These calculated values have been blurred a little, so none is exact

We ran approximate HSE06 on substitutional C on the O sublattice paired with Sn replacing a Hf atom in baddeleyite-type HfO2 (remark: some electrons of C_O–Sn_Hf(-4) may be the host's own) and found that its -2/-4 level below the conduction band minimum is 0.61 eV. We ran approximate HSE06 on Ti on the Si site paired with a missing C atom in 4H-SiC and found that its depth of the 0/-1 level below the CBM is 1.65 eV.